crystal	theory	remark	separation work [J/m^2]
bilayer NbS3	ML-r2SCAN+rVV10	this method failed a lab check	0.34